These calculated values have been blurred a little, so none is exact

At the approximate HSE06 level, a nearest-neighbor pair of Ga in place of one Si atom and B at a Si site in alpha-quartz SiO2 (space group P3221) (remark: the host may rearrange around B_Si–Ga_Si(0)) shows a transition level for 0/-1 relative to the VBM of 2.16 eV. According to approximate HSE06, the Ga vacancy next to the Se_As substitutional defect in zinc-blende GaAs has a transition level above valence band (0/-1) of 0.43 eV. According to approximate HSE06, Li on Ga's site next to interstitial Li in wurtzite GaN (space group P63mc) has a location of ε(+1/0) above the valence band edge of 0.42 eV. At the approximate HSE06 level, N on O's site next to Si on Hf's site in hafnon, HfSiO4 (remark: N_O–Si_Hf(+4) may not be converged) shows a transition level above valence band (+4/+3) of 0.93 eV. At the approximate HSE06 level, a Hf_Si substitution beside B substituting for Si in β-Si3N4 (remark: some electrons of B_Si–Hf_Si(-2) may be the host's own) shows a transition level above valence band (-1/-2) of 4.99 eV. According to approximate HSE06, a complex of an In atom occupying a Si site and a Si_i interstitial in silicon has a transition level above valence band (+1/0) of 1.73 eV. According to approximate HSE06, beryllium on the boron site next to a hydrogen atom at an interstitial site in zinc-blende BAs has a 0/-2 level, VBM-referenced of 1.41 eV. According to approximate HSE06, the nearest-neighbour pair of a single Sr atom replacing Zr and substitutional Sr on the Zr site in monoclinic ZrO2 (space group P21/c) (remark: the host may rearrange around Sr_Zr–Sr_Zr(0); the host may rearrange around Sr_Zr–Sr_Zr(-2)) has a transition level above valence band (0/-2) of 1.6 eV. At the approximate HSE06 level, a complex of Al on the Hf sublattice and substitutional Ti on the Hf site at nearest-neighbour separation in ferroelectric orthorhombic HfO2 (remark: Al_Hf–Ti_Hf(-8) may not be converged; some electrons of Al_Hf–Ti_Hf(-8) may be the host's own) shows a E(-3/-8) − E_VBM of 6.17 eV. At the approximate HSE06 level, the first-neighbour pair formed by the S vacancy and Mo at a site normally held by W in bulk 2H-WS2 shows a thermodynamic charge transition level (0/-1) from the valence band of 0.26 eV. At the approximate HSE06 level, a complex of Hf in place of one La atom and substitutional N on the O sublattice in hexagonal La2O3 (remark: the host may rearrange around Hf_La–N_O(+6); Hf_La–N_O(+6) may not be converged; Hf_La–N_O(+5) may not be converged) shows a transition level above valence band (+6/+5) of 1.25 eV. According to approximate HSE06, Be on B's site next to Be on B's site in BN (space group F-43m) has a (-1/-2) level measured from the valence band maximum of 1.19 eV. According to approximate HSE06, B at an Al site paired with Hf replacing an Al atom in wurtzite AlN (space group P63mc) has a 0/-1 charge-state transition energy above the VBM of 4.9 eV. According to approximate HSE06, substitutional Sr on the Hf sublattice paired with substitutional Y on the Hf sublattice in HfZrO4 (space group Pc) (an ordered alloy) (remark: the host may rearrange around Sr_Hf–Y_Hf(+2); the host may rearrange around Sr_Hf–Y_Hf(+1)) has a thermodynamic +2/+1 level above the valence band of 0.64 eV. At the approximate HSE06 level, the Hf_Al-Mg_Al complex in α-Al2O3 (space group R-3c) shows a (0/-1) level measured from the valence band maximum of 6.83 eV. At the approximate HSE06 level, a Zr_Y substitution in cubic Y2O3 shows a ε(0/-1) − E_V of 5.35 eV. According to approximate HSE06, the Zr_Sc-Zr_Sc complex in cubic Sc2O3 (space group Ia-3) has a -1/-2 level, VBM-referenced of 5.05 eV. At the approximate HSE06 level, the Be_Si substitutional defect as a nearest neighbour of N occupying one C site in 4H-SiC shows a E(0/-1) − E_VBM of 0.41 eV.